| Compound | Symmetry | Functional | Estimated band gap [eV] |
|---|---|---|---|
| KLi₄SbO₅ | C2/m | ML-hybrid DFT (HSE06) | 4.95 |